Estimates, from a fitted model

Columns: ML-estimated band gap [electron-volts]; ML-estimated volume per atom [Å³]
S4Tb2Zn 2.75, 23.7
CuN2Zr 1.41, 11.96
PbS0.98Se0.02 0.42, 26.2
H1.2F0.8 11.82, 9.82
Cr4Dy3LiO12 2.76, 10.71
K2O11V4 1.93, 14.50
Cs2NaBi0.95La0.05Cl6 (Fm-3m, #225) 3.38, 32.0
CsLiSe 3.23, 29.4
I6K2O18Pt 2.41, 15.58
AgGaMg2Se4 2.45, 25.2
Mo0.94La0.06O2 0.92, 11.32
La2.97Gd0.03InGe0.5S7 2.58, 24.1
BaSn0.97Ni0.03O3 2.97, 13.83
As0.95P0.05CSF11 (P21/c, #14) 6.35, 14.50
Fe4O11Rb3Ta2 2.18, 14.14
RbKO 2.70, 22.8
InAs0.39Sb0.61 0.11, 31.7
Si0.15Te0.85Mg0.95S0.05 2.49, 30.4
Rb2SnI0.41Cl5.59 3.39, 30.2
AsCl3CrI3 1.61, 31.7
As3FO12Zn5 4.59, 12.20
Bi0.4Sb1.6Zr2O7 3.15, 13.98
ordered TlSe0.5S1.5 1.69, 26.4
Ca2MgSe3 (Pnma, #62) 3.78, 24.5